Machine-learning estimates, not calculations

ML-estimated hybrid DFT (HSE06) run on zinc-blende gallium arsenide (#216), nearest-neighbor F(As)–C(As) pair finished: binding energy (positive if they attract) (C_As(-1) + F_As(0) → C_As–F_As(-1)) = 0.22 eV
estimated hybrid DFT (HSE06) run on silicon-I, nearest-neighbor Mn(i)–C(i) pair finished: binding energy (positive if they attract) (C_i(0) + Mn_i(0) → C_i–Mn_i(0)) = 2.25 eV
ML-estimated hybrid DFT (HSE06) run on monoclinic gallium oxide, nearest-neighbor Fe(i)–S(O) pair finished: binding energy (positive if they attract) (S_O(0) + Fe_i(0) → S_O–Fe_i(0)) = 0.05 eV
ML-estimated hybrid DFT (HSE06) run on zinc-blende ZnSe (#216), nearest-neighbor Fe(Zn)–Cl(Se) pair finished: binding energy (positive if they attract) (between neutral defects) = 0.24 eV
ML-estimated hybrid DFT (HSE06) run on baddeleyite (zirconia), nearest-neighbor P(O)–Na(Zr) pair finished: binding energy (positive if they attract) (between neutral defects) = 7.2 eV
ML-hybrid DFT (HSE06) run on alpha-alumina, nearest-neighbor Co(i)–Ca(Al) pair finished: binding energy (positive if they attract) (Ca_Al(0) + Co_i(+2) → Ca_Al–Co_i(+2)) = 1.47 eV
estimated hybrid DFT (HSE06) run on IGZO (#10), nearest-neighbor Si(Zn)–As(Ga) pair, ordered alloy phase finished: binding energy (positive if they attract) (As_Ga(0) + Si_Zn(+2) → As_Ga–Si_Zn(+2)) = 0.2 eV
estimated hybrid DFT (HSE06) run on beta-silicon nitride, nearest-neighbor Mn(Si)–As(N) pair finished: binding energy (positive if they attract) (As_N(+1) + Mn_Si(+1) → As_N–Mn_Si(+2)) = 1.01 eV
estimated hybrid DFT (HSE06) run on zinc-blende cadmium telluride, nearest-neighbor Hf(Cd)–As(Te) pair finished: binding energy (positive if they attract) (between neutral defects) = 2.21 eV
ML-predicted hybrid DFT (HSE06) run on HZO (#7), nearest-neighbor Sc(Hf)–B(Hf) pair, ordered alloy phase finished: binding energy (positive if they attract) (between neutral defects) = 1.1 eV
ML-hybrid DFT (HSE06) run on wurtzite GaN (P63mc), Ag on Ga's site next to Sc on Ga's site finished: binding energy (positive if they attract) (Ag_Ga(-1) + Sc_Ga(0) → Ag_Ga–Sc_Ga(-1)) = 0.09 eV
ML-hybrid DFT (HSE06) run on monoclinic hafnium oxide, nearest-neighbor Ti(Hf)–Ni(Hf) pair finished: binding energy (positive if they attract) (Fermi level at the conduction band's bottom) = -0.72 eV
estimated hybrid DFT (HSE06) run on sinoite (disilicon dinitride oxide), nearest-neighbor C(i)–Zn(Si) pair finished: binding energy (positive if they attract) (between neutral defects) = 4.28 eV
surrogate hybrid DFT (HSE06) run on α-quartz GeO2 (P3121), N on O's site next to interstitial Cl finished: binding energy (positive if they attract) (between neutral defects) = 2.24 eV
surrogate hybrid DFT (HSE06) run on diamond (carbon), nearest-neighbor O(i)–As(C) pair finished: binding energy (positive if they attract) (As_C(+1) + O_i(-2) → As_C–O_i(-1)) = 2.92 eV
estimated hybrid DFT (HSE06) run on hexagonal lanthanum oxide, nearest-neighbor Li(i)–Hf(La) pair finished: binding energy (positive if they attract) (between neutral defects) = 0.67 eV